Values estimated by a neural network for known or invented materials (not first-principles results)

Calculations on the (301) facet of orthorhombic Hf₅Sn₄ [#62] with ML-r²SCAN yield a work function of 4.21 eV.